Learned estimates of DFT results for real and hypothetical materials (not simulated directly)

| Formula | Space group | Case | Method | Result |
|---|---|---|---|---|
| La3O3(PO4) | P1 | - | ML-HSE06 | estimated Eg^dir 5.8 eV |
| CoCaP3 | P42/mmc | - | ML-r2SCAN | ε2 at 2 eV excluding the intraband (Drude) term 14 |
| tetragonal InGa₅ | #123 | - | ML-r2SCAN | ε2 at 1.5 eV excluding the intraband (Drude) term 35 |
| orthorhombic Mn₂FePt₁₂Rh₄Au | #44 | - | ML-r2SCAN | Q_LSP (−ε′/ε″) at 633 nm 0.6 |
| Rb2C2 | Pnma | at 300 K | ML-r2SCAN | phonon thermal diffusivity 0.8 mm²/s |
| orthorhombic CdAlSbTe | #24 | - | ML-HSE06 | estimated Eg (with SOC) 1.5 eV |
| hexagonal Ti₃MoN₄ | #194 | - | ML-r2SCAN | net magnetic moment μ 0.00 μB/atom |
| junction between InAs and Zn₀.₉₃₇₅Hg₀.₀₆₂₅Te on GaSb(001) | - | - | ML-HSE06 with spin–orbit coupling | estimated bandgap of Hg₀.₀₆₂₅Zn₀.₉₃₇₅Te 1.7 eV |